Predictions of a model fitted to DFT for real and hypothetical materials (not simulated directly).

| compound | symmetry | system | functional | result |
|---|---|---|---|---|
| MgAl₂Cr₂Te₇ | P1 | calculated at 300 K | ML-r²SCAN | wave-like tunneling share of κL in percent 1.5 |
| LaAu₅Si₂ | Immm | - | ML-r²SCAN | lowest bare plasma energy over all polarisations 4.38 eV |
| La2Co3Ru | Cm | - | ML-r²SCAN | mean imaginary dielectric constant ε₂ due to interband transitions at wavelengths of 800 to 2500 nm 43.2 |
| SiSbTe₅Mo₆O₈ | Pmm2 | - | ML-r²SCAN | imaginary part of the interband dielectric function at 1.25 eV 3.77 |